# Properties predicted by machine learning (not calculations)

Compound	Method	Valence band step from the substrate to the film [eV]
R3̄c Al₂O₃ (0001)/P6₃/mmc BaAgSb (101̄0)	ML-r2SCAN+rVV10 with HSE06 band edges	-4.67
Cmc21 SrBi2Ta2O9(100) on Immm Sr2PdO3(001)	ML-r2SCAN+rVV10 with HSE06 band edges	-1.70